Surrogate-model predictions for possibly hypothetical materials (not calculations).

| formula | method | remark | conduction band offset Ec(second layer) − Ec(first layer) [eV] |
|---|---|---|---|
| In0.6875Ga0.3125As/In0.5625Al0.4375As on In0.6875Al0.3125P(001) | ML-HSE06 + SOC | this method failed a lab check | 0.6 |
| interface of GaSb0.375As0.625 with Cd0.625Zn0.375Se on a (001) GaAs substrate | ML-HSE06 + SOC | this method failed a lab check | -0.5 |
| interface of AlSb0.75As0.25 with Ge on a (110) InP substrate | ML-HSE06 + SOC | this method failed a lab check | -0.6 |
| In0.125Al0.1875Ga0.6875As0.5625P0.4375/In0.25Al0.75P on GaAs(001) | ML-HSE06 + SOC | this method failed a lab check | -0.3 |